Machine-learning estimates for materials that may not exist (not first-principles results)

At the ML model of the study of adsorption in HSE06 (starting from r2SCAN's structures) level, the (510) facet of NaLiScInO₄ [Cmc2₁] shows a ΔE_H* (HSE06) of 0.0 eV.